Note: every value here is a machine-learned estimate of the named method's result; none was calculated or measured. Some random noise has been added.

For the Sn_Ge substitutional defect where Ni3Ge meets Ge(110) (remark: an idealized interface), the dopant segregation energy (best interface site relative to the semiconductor interior, negative if the interface is preferred) expected from estimated r2SCAN is -0.7 eV.
The estimated HSE06 functional places the binding energy (energy released when two neutral defects form a neutral pair) for H at an interstitial site with the In-on-Be substitution as its nearest neighbour in wurtzite BeO at 0.4 eV.
Q: What is the estimated r2SCAN+rVV10 relaxed separation energy per unit area for the RuAl(110)/rhombohedral perovskite-type LaAlO3(10-14) interface after the addition of 1/2 ML of C (remark: this method failed a lab check: a work of adhesion's change between two substrates)? A: 1.53 J/m2.
Note that the estimated r2SCAN dopant segregation energy for W5Si3 on Si(111) with a single Hf interstitial at the interface (remark: an idealized interface) is -3.05 eV.
